Estimates, from a fitted model

Columns: ML-estimated highest zone-centre phonon frequency [cm-1]; ML-estimated shear modulus [gigapascals]; ML-estimated elastic modulus [GPa]; ML-estimated enthalpy of formation ΔH_f [eV atom⁻¹]
Ca2Gd2Ge4O13, 860 48.4 126 -2.76
NiSn(GeO3)3, 890 76 197 -1.84
F, 1100 3.52 8.9 -0.22
Rb3YbS6, 470 11.7 30.8 -1.31
MgSb4F18, 680 16.5 40.1 -2.49
K2CeN2, 570 26.8 69 -0.80
MgCu2SnTe4, 260 17.7 47.7 -0.39
Cs2KAlC6N6, 2100 5.6 14.1 -0.28
MnCoSe2O8, 960 29.9 74 -1.15
CaEu2Al6Ga10O28, 830 100 257 -2.85
Mg2As1.81P0.19O7, 1100 54 140 -2.23
K4BaP2, 230 9.3 23.2 -0.59
Bi2Se2S, 210 21.2 53 -0.32
CaMg0.6Fe0.4SiO4, 990 42.5 109 -3.11
ZnInSe, 210 20.0 52 -0.50
CeGeCl, 240 34.1 85 -1.68
Rb2Sm2Ti3O10, 840 63 159 -3.29
LiWBO5, 1300 41.7 105 -2.40
chlorine pentafluoride (ClF5), 880 5.1 13.1 -0.71
orthorhombic LiCSN (Pnma), 2100 7.6 19.0 -0.38
MgHgB2O5, 1400 40.4 107 -2.30
Eu2CrMo2PO12, 1000 46.0 117 -2.69
V2Co4O9, 850 50 132 -1.84
ScCo2SbO6, 720 81 209 -2.11
Pb0.4Sn0.4O0.1In0.1Te, 150 19.4 50.1 -0.41
Ta1.2Nb0.8O5, 980 64 170 -2.96
Cl9HTi2, 1100 5.3 13.6 -1.52
B10H14N5, 3000 8.4 20.4 -0.40
P212121 LaSn3N5, 720 91 224 -0.42
BaMgVO4F, 920 39.1 100 -3.14
tetragonal In0.9K0.1CuS2 (I-42d), 340 24.2 65 -0.63
Ti0.9Ge0.1FeH1.94, 1200 75 193 -0.35